# Learned estimates of DFT results (not simulated directly)

Compound, Symmetry, Case, Functional, Remark, Result
P2₁3 zirconium oxysulfide (110) on P4̄2m AgIn₅Se₈(001), -, -, ML-r²SCAN+rVV10 with HSE06 band edges, -, valence offset (film less substrate) -0.98 eV
AgCuIn₂S₄, P2₁/c, -, ML-DFT (r2SCAN), -, mean electron effective mass 0.129 m_e
CaMnSiS₄, Ama2, temperature: 300, ML-DFT (r2SCAN), -, mean lattice thermal conductivity with one isotope of each element at 300 K by the Boltzmann equation in r2SCAN 1.13 W/(m K)
"interface of Sr₀.₅Pb₀.₅HfO₃ with potassium niobate, (001) orientation, at the in-plane lattice constant of BaZr₀.₇₅Hf₀.₂₅O₃", -, -, an ML model of a dielectric-dependent hybrid + spin-orbit coupling, this method failed a lab check, hole barrier from the first layer into the second 0.30 eV
film of crystalline Hf₃TaN₄ on a-ZrO₂, -, -, ML-DFT (r2SCAN), a learned potential made the glass, unrelaxed work of separation 1.61 J/m²
ScZrMoTc3, R3m, -, ML-DFT (r2SCAN), -, bulk modulus 207 GPa
P6₃/mmc dihafnium sulfide (101̄0) on a Fm3̄m zirconia(111) substrate, -, -, ML-r²SCAN+rVV10 with HSE06 band edges, this method failed a lab check, electron barrier 0.76 eV
amorphous Sb86Mg14 oxide, -, -, ML-hybrid DFT (HSE06), a learned potential made the glass, predicted gap with tail states 3.48 eV
KNaTe, P4/nmm, "V_Na migration, ion charge: 1, path: the easiest", ML-r²SCAN+rVV10 on a learned potential's paths, -, migration barrier 0.54 eV
Na₂Zn₂O₃, P2₁/c, "Na antisite on the Zn site (Na_Zn), growth conditions giving the lowest defect formation energy", ML-r²SCAN with HSE06 band edges, further charges may be stable, formation energy with Fermi level in mid gap 0.67 eV
Au₃BeAlO₇, P6₃, -, ML-DFT (r2SCAN), -, predicted band gap 1.62 eV
Zn₂HfZrO₆, P2₁/c, T/K = 300, ML-DFT (r2SCAN), -, isotopically pure lattice thermal conductivity 2.86 W/(m K)
titanium carbide contact to β-Ga₂O₃(2̄01), -, -, ML-r²SCAN with HSE06 band edges, this method failed a lab check, electron barrier -0.31 eV
"Al–Hf–Si metallic glass (61 at.% Al, 32 at.% Hf and 7 at.% Si)", -, -, ML-DFT (r2SCAN), a learned potential made the glass; the modulus is about 15% above a fully relaxed glass's, Young's modulus 128 GPa
AlTaO4, C2/m, (001) surface, ML-DFT (r2SCAN), -, surface energy 0.96 J/m2
NaRaBO₃, P2₁/c, -, ML-DFT (r2SCAN), -, hole mass 4.0 m_e
NaCa₃RhO₆, R3̄c, -, ML-DFT (r2SCAN), -, electronic permittivity by r2SCAN 7.37
film of V₃Pd on a-SiO₂, -, -, ML-DFT (r2SCAN), a learned potential made the glass; this method failed a lab check, effective work function 4.17 eV
α-GdB₃O₆(110), -, from the bulk band edges, ML-DFT (r2SCAN), -, ionization energy 7.42 eV
NbWPd6, Pmm2, -, ML-DFT (r2SCAN), -, plasma frequency 3.74 eV
amorphous Ga77Sn23 oxide, -, -, ML-DFT (r2SCAN), a learned potential made the glass, static dielectric constant 12.3
Hf₂TaInC₂, P6₃/mmc, -, ML-DFT (r2SCAN), -, shear modulus 123 GPa
R3̄m CuRhO₂(011̄2) on P6₃/mmc molybdenum ditelluride (0001), -, -, ML-r²SCAN+rVV10 with HSE06 band edges, -, valence offset (film less substrate) -0.33 eV
1L zirconium nitride chloride/antimony(0001) interface, -, -, ML-r²SCAN+rVV10 with HSE06 band edges, this method failed a lab check, electron barrier 0.22 eV